A machine-learned model estimated all of the following values to approximate the stated functional; they are not calculations or measurements. Some random noise has been added.

Applied to a Ti-site vacancy next to Au replacing Ti in rutile (TiO2), surrogate hybrid DFT (HSE06) gives the binding energy (positive if bound) for neutral defects as 1.02 eV.
At the surrogate hybrid DFT (HSE06) level, the pair binding energy for neutral pair from neutral constituents (isolated defects minus complex) for the complex formed by substitutional Sb on the Ga site and substitutional Si on the P site in zincblende GaP (F-43m) is about 2.50 eV.
Evaluating the binding energy of the complex (energy released on pairing) for neutral defects for N on O's site next to Sb on O's site in rutile SnO2 (P42/mnm) with surrogate hybrid DFT (HSE06) gives 1.2 eV.
Using surrogate hybrid DFT (HSE06), we find that the binding energy for neutral pair from neutral constituents (positive means attraction) for the complex formed by phosphorus incorporated on the oxygen sublattice and manganese in an interstitial position in sinoite (Si2N2O) is 4.5 eV.
Note on a defect pair of a Hf atom occupying a Mg lattice site and a Nb atom occupying a Mg lattice site (Hf$_{\mathrm{Mg}}$–Nb$_{\mathrm{Mg}}$) in MgO: binding energy of the complex (positive = bound) for neutral defects with surrogate hybrid DFT (HSE06) is 2.4 eV.
Entry for the Cd<sub>Zr</sub>-Hf<sub>i</sub> complex in monoclinic ZrO<sub>2</sub> (P2<sub>1</sub>/c): surrogate hybrid DFT (HSE06) E<sub>bind</sub> (neutral pair from neutral constituents, > 0 is attractive) = about 6.7 eV.
Surrogate hybrid DFT (HSE06) | C on Be's site next to P on O's site in wurtzite BeO (P63mc) | pair binding energy (neutral defects, energy cost of separating the pair) | 6.5 eV
For Au on Be's site next to interstitial Fe in wurtzite BeO (P63mc), the binding energy (positive if they attract) (between neutral defects) at the surrogate hybrid DFT (HSE06) level of theory is 6.5 eV.
The short answer is that the surrogate hybrid DFT (HSE06) E_bind (energy released on pairing) for neutral defects for a Bi atom occupying a Te lattice site complexed with Ag at an interstitial site (Bi_Te–Ag_i) in zinc blende cadmium telluride is 1.8 eV.
Evaluating the binding energy E_b (neutral defects, positive means attraction) for a Te atom occupying an O lattice site neighboring a H atom occupying an O lattice site in fluorite CeO2 with surrogate hybrid DFT (HSE06) gives 0.8 eV.
For the S_i–Zn_i complex in cuprite Cu2O, surrogate hybrid DFT (HSE06) gives the binding energy (positive if they attract) (between neutral defects) as 2.7 eV.
We report the surrogate hybrid DFT (HSE06) binding energy (positive if they attract) (between neutral defects) for P on O's site next to interstitial B in MgO (Fm-3m) as 5.1 eV.
Based on surrogate hybrid DFT (HSE06), the binding energy (positive if they attract) (between neutral defects) for an As$_{S}$-La$_{Mo}$ pair in 2H-MoS$_2$ is estimated at about 0.44 eV.
At the surrogate hybrid DFT (HSE06) level, the binding energy for neutral defects (positive = bound) for P on W's site next to interstitial Nb in 2H-WS2 (P63/mmc) is about 3.1 eV.
We consider scandium in an interstitial position paired with vanadium in an interstitial position in rhombohedral AlLaO3, for which the surrogate hybrid DFT (HSE06) pairing energy (positive if bound) for neutral pair from neutral constituents is about 1.2 eV.
Estimated association energy (> 0 is attractive) for neutral defects for the silicon–aluminum complex (Si(O)–Al(Cu)) in dicopper oxide (Pn-3m) (surrogate hybrid DFT (HSE06)): about 1.29 eV.
System: the Ag_i–F_O complex in α-quartz germanium dioxide; functional: surrogate hybrid DFT (HSE06); binding energy of the complex (neutral defects, > 0 is attractive): 0.52 eV.
In this work, the binding energy (positive if they attract) (between neutral defects) for Li on B's site next to interstitial Al in BN (F-43m) at the surrogate hybrid DFT (HSE06) level is 9.3 eV.
